Ti2Mn12Al9Zn3 (C2/m)
functional: ML-DFT-r2SCAN
predicted band-gap energy: 0.0 eV

Ga2S3 (P61)
functional: ML-r²SCANh
ΔHf: -0.8 eV per atom

Nb2AlCo3(10-12) (P63/mmc)
functional: ML-DFT-r2SCAN
WF: 4.0 eV

YNiGa (Pnma), interchange of one Ga atom and one Ni atom, charge: 0
functional: ML-DFT-r2SCAN
defect formation energy E_form of a closely spaced antisite pair: 0.9 eV